NiInPdTe₃ (P2₁/m) | ML-r²SCAN+rVV10 | 13 component of the elastic stiffness tensor in Voigt notation: 31 GPa